Estimates, from a fitted model

# ML-estimated forbidden gap [eV]; ML-estimated incompressibility [GPa]
YbAs12: 0.42 45.2
GeNb0.14Pb1.61Cu0.5S4: 1.5 37.9
TeAu0.92Fe0.08I: 1.1 24.5
ZrZnAg2S4 (C2/c): 2.0 59
Sb4Ba9Te15: 1.1 26.2
CaY1.88Nb0.12S4: 2.5 72
GaP0.17Sb0.83: 0.8 63
Ba2Dy4NbCl3O9: 4.0 82
Cu2P3Cl (C2/c): 1.6 61
BiI0.61Br0.39: 0.15 19.2
Ge2As2Te2S3: 1.3 32.5
CsKHgGe2Se6: 2.1 18.3
Er4Se3O4: 1.8 96
Ti0.2Sn0.8O2: 3.7 201
CoI1.25O6P0.75: 3.4 45.2
Ca0.85Ba0.15TaNO2: 2.4 179